Wherever a method is named below, the value is a machine-learned estimate of what it would give, not a calculation or measurement. Some random noise has been added.

Within surrogate HSE06, the E_b (positive means attraction) for neutral defects for substitutional Na complexed with substitutional Ru in Ge comes to 1.90 eV.
Entry for the aluminum interstitial attached to a vacant site bordered by three S in substitutional positions in diamond cubic silicon: surrogate HSE06 interstitial binding energy (relative to the existing neutral cluster and a distant neutral interstitial, positive if bound) = 2.47 eV.
The E$_{b}$ (energy released on pairing) for neutral pair from neutral constituents that surrogate HSE06 assigns to the zirconium-platinum pair ($\mathrm{Zr_{Ge}}$–$\mathrm{Pt_{i}}$) in diamond-cubic germanium is about 2.19 eV.
If you need the E_b (neutral pair from neutral constituents, positive if bound) for a H–Al defect pair (H_Ge–Al_Ge) in zinc blende SiGe (No. 216, ordered alloy phase), surrogate HSE06 gives about 1.0 eV.
What does surrogate HSE06 give for the interstitial-to-cluster binding energy of a single iron interstitial added to the Ga2V complex in diamond-cubic germanium (remark: all defects neutral)? about 2.7 eV.
Modelling Si-I containing a single ruthenium interstitial attached to the vacancy-centred Mg3V cluster with surrogate HSE06, one finds that the incremental binding energy (separate cluster and interstitial minus the combined complex, all neutral) is 1.84 eV.
At the surrogate HSE06 level, the total binding energy for the vacancy-dopant cluster ZnTeV in diamond-cubic germanium (remark: all defects neutral) is 3.60 eV.
Density functional theory with surrogate HSE06 puts the trap binding energy (last interstitial only, all species neutral, positive if trapped) for boron at an interstitial site bound to the Al4V cluster in diamond cubic Si (Fd-3m) at 3.9 eV.
Result for the vanadium interstitial next to a substitutional Ni impurity at the Si site in zincblende GeSi (alloy in an ordered configuration), surrogate HSE06 level, Eb (neutral defects, energy cost of separating the pair): 2.3 eV.
